Surrogate-model predictions

formula, functional, remark, work of separation [J/m2]
B2 YbIn(100)/tetragonal HfSiS(001), estimated r²SCAN+rVV10, -, 1.37
Fm-3m ZrN(100) on Im-3m Mo(111), estimated r²SCAN+rVV10, -, 2.91
Pa-3 PdAs2(100) on P63/mmc Ti2AlN(0001), estimated r²SCAN+rVV10, -, 3.91
tetragonal Pt₃Ge(101)/monoclinic MoO₂(010), estimated r²SCAN+rVV10, -, 1.62
Pmc21 AlGaN2(100) [wurtzite (11-20)] on P42/nmc ZrO2(100), estimated r²SCAN+rVV10, -, 1.97
trigonal Li₂ZrF₆(101̄0)/cubic BeS(110), estimated r²SCAN+rVV10, -, 0.28
Fm-3m Ag(100) on Pm-3m HoTl(110), estimated r²SCAN+rVV10, -, 1.96
Sn(100)/YB₂(101̄1) interface, estimated r²SCAN+rVV10, "this method has passed no lab check, and failed one on pairs that react", 1.93
cubic HfRu(110)/cubic TaN(100), estimated r²SCAN+rVV10, -, 3.63
A15 Nb₃Au(100)/t-ZrO₂(001), estimated r²SCAN+rVV10, this method failed a lab check: work of separation, 2.4
cubic GaSb(110)/rhombohedral NaScO₂(101̄4), estimated r²SCAN+rVV10, -, 0.29
tetragonal FePd(001)/cubic LaPt₂(111), estimated r²SCAN+rVV10, -, 3.02
CuAu(101)/MoN(0001) interface, estimated r²SCAN+rVV10, "this method has passed no lab check, and failed one on pairs that react", 2.14
orthorhombic Cr₃C₂(101)/hexagonal Sr(101̄1), estimated r²SCAN+rVV10, -, 2.5
P4/mmm FePt(101) on P6/mmm CoSn(0001), estimated r²SCAN+rVV10, -, 4.25
Cmcm ScGe2(010) on P42/mnm NiF2(100), estimated r²SCAN+rVV10, this method failed a lab check: work of separation, 1.02